A fitted model's guesses for known or invented materials (not first-principles results)

ML-r²SCAN+rVV10 with HSE06 band edges predicts that a Te vacancy in Ag2In2TeS3 (space group C2) (at the allowed chemical potentials that minimize its formation energy) (remark: further charges may be stable) has a defect formation enthalpy with the Fermi energy at midgap of 1.6 eV.

ML-r²SCAN+rVV10 with HSE06 band edges gives an Os (0001) coating on SiO2 (110) (rutile type) an n-SBH of 3.9 eV.

ML-HSE06 hybrid DFT gives N on the Si site in Si3N4 (space group P6_3/m) (remark: further charges may be stable) a (0/-) thermodynamic transition level above the valence band edge of 2.3 eV.

ML-r²SCAN, from the Fermi surface gives the molybdenum tantalum carbide Mo3TaC4 (space group Pm-3m) a ⟨ωp⟩ of 7.5 eV.

ML-r2SCAN meta-GGA gives B2P2O7F2 (space group P1) an effective mass of electrons of 0.6 m_0.

ML-r²SCAN+rVV10 predicts that BaSrPbS4 (space group C2/c) has a B0 of 38 GPa.

ML-r2SCAN meta-GGA gives ordered Ba0.25Sr0.75Al2 (space group P3m1) a B0 of 49 GPa.

ML-PBEsol+U gives the strontium palladium oxide SrPdO2 (space group P4/mmm) a total (electronic + ionic) dielectric constant of 16.

ML-r2SCAN meta-GGA predicts that the (0001) surface of Al4V3In2B6 (space group P-6m2) has an electron work function of 4.1 eV.

ML-r2SCAN meta-GGA gives the barium gallium aluminum oxide BaGaAlO4 (space group C2) a hole effective mass mh* of 4 m_0.

an ML model of a dielectric-dependent hybrid + SOC gives PbSnO3/BaZrO3 on PbSnO3(001) (remark: this method failed a lab check) a conduction band offset ΔEc (positive if lower in PbSnO3) of 1.4 eV.

ML-r2SCAN meta-GGA predicts that CaSnTe2 (space group P4/nmm) has an ion-clamped dielectric constant (r²SCAN) of 21.

ML-HSE06 hybrid DFT gives amorphous GeO2-Al2O3-La2O3 (molar ratio 61.1:29.2:9.7) (remark: a learned potential made the glass) a predicted E_gap (incl. tail states) of 5.0 eV.

ML-r²SCAN with HSE06 band edges gives the c-BN (001)/ZrSi interface (remark: this method failed a lab check) an n-SBH of 3.3 eV.

ML-HSE06 hybrid DFT gives V(SO4)F(-111) (space group P-1) (from the bulk band edges) an E_vac − E_VBM of 8.6 eV.

ML-r²SCAN+rVV10 gives La3SbO6 (space group Cmc2_1) (remark: without LO-TO splitting) a highest phonon wavenumber at q = 0 (without LO–TO splitting) of 600 cm⁻¹.

ML-r2SCAN meta-GGA gives the Ti-V-Ga compound Ti5VGa6 (space group Immm) a B0 of 124 GPa.

ML-r2SCAN meta-GGA predicts that a (101) slab of Fe-Zr compound Fe2Zr (space group I4/mcm) has a *CO adsorption energy ΔE from r2SCAN of -2.7 eV.

ML-r2SCAN meta-GGA gives the CdS (10-10)/Zr5Si3 interface a γ_int of -0.5 J/m^2.

ML-r2SCAN meta-GGA predicts that the barium vanadium antimonide BaV2Sb2 (space group I4/mmm) has a shear modulus of 26 GPa.

ML-r2SCAN meta-GGA predicts that an isolated Cu impurity in bcc In has a solution enthalpy referenced to the pure solute element of 0.7 eV.

ML-r²SCAN+rVV10 gives SrSbO2F (space group P4/nmm) a heat of formation of -2.6 eV atom⁻¹.

ML-r2SCAN meta-GGA gives amorphous Y2O3-SiO2-Ta2O5 (molar ratio 37:42.5:20.5) (remark: a learned potential made the glass) a formation energy per atom of -3.3 eV atom⁻¹.

ML-r²SCAN+rVV10 gives the sodium lutetium zinc sulfide NaLuZnS3 (space group Cmcm) an effective mass of electrons of 0.6 m_0.